Machine-learning estimates, not calculations

surrogate HSE06 predicts that C replacing an O atom next to a P_Hf substitution in monoclinic HfO2 (remark: shallow levels aren't counted) has an energy of the -1/-3 transition above the valence band top of 4.94 eV.
surrogate HSE06 gives As on Al's site next to Mn on Al's site in wurtzite AlN in P63mc (remark: shallow levels aren't counted) a +1/0 level, VBM-referenced of 3.57 eV.
ML-predicted HSE06 predicts that Zn at a site normally held by Zr paired with Mg on the Zr sublattice at nearest-neighbour distance in baddeleyite (ZrO2) (remark: shallow levels aren't counted) has an energy of the -2/-4 transition above the valence band top of 2.07 eV.
estimated HSE06 predicts that a complex of Pd replacing a Si atom and a Zn_Si substitution in Si-I (remark: shallow levels aren't counted) has a transition level for 0/-1 relative to the VBM of 0.93 eV.
estimated HSE06 predicts that a Ca atom occupying a Ga site next to an O interstitial in crystalline InGaZnO4, with Ga and Zn ordered in rows (remark: shallow levels aren't counted) has a ε(0/-1) − E_V of 1.38 eV.
ML-predicted HSE06 predicts that a nearest-neighbor pair of a tungsten atom occupying an yttrium site and selenium at an oxygen site in cubic Y2O3 in Ia-3 (remark: shallow levels aren't counted) has a transition level for +1/0 relative to the VBM of 4.31 eV.
ML-predicted HSE06 predicts that a complex of a single W atom replacing Ge and a single F interstitial at nearest-neighbour separation in tetragonal GeO2 (remark: shallow levels aren't counted) has a thermodynamic charge transition level (+1/0) from the valence band of 2.98 eV.
ML-predicted HSE06 gives interstitial Na in the first coordination shell of the Se_C substitutional defect in diamond (remark: shallow levels aren't counted) a +1/0 thermodynamic level (from VBM) of 4.71 eV.
ML-estimated HSE06 predicts that As substituting for Cu with the Li_i defect as its nearest neighbour in cuprite (Cu2O) (remark: shallow levels aren't counted) has a thermodynamic charge transition level (+2/+1) from the valence band of 0.31 eV.
surrogate HSE06 predicts that one K atom in an interstitial position next to the F_i defect in zinc-blende InP in F-43m (remark: shallow levels aren't counted) has a position of the +2/0 level above the VBM of 0.02 eV.
estimated HSE06 predicts that a C atom occupying a Se site next to a Zn vacancy in zinc-blende ZnSe in F-43m (remark: shallow levels aren't counted) has a transition level for 0/-2 relative to the VBM of 1.24 eV.
surrogate HSE06 gives a nearest-neighbor pair of interstitial Cl and a V_S vacancy in 2H-MoS2 in P63/mmc (remark: shallow levels aren't counted) an energy of the 0/-1 transition above the valence band top of 0.86 eV.